GdSb (100)/SrMg<sub>2</sub>S<sub>2</sub> (0001) (P-3m1) stack / ML-r²SCAN+rVV10 (remark: this method failed a lab check) / work of separation W<sub>sep</sub> 1.01 J/m2
Sr<sub>3</sub>Ca<sub>2</sub>MgSn<sub>6</sub>F<sub>24</sub> in P-3 / ML-r²SCAN+rVV10 / enthalpy of formation -3.29 eV atom⁻¹